* TeS7O24 (P-1), (011) surface: ML-DFT-r2SCAN valence band maximum below the vacuum level 9.29 eV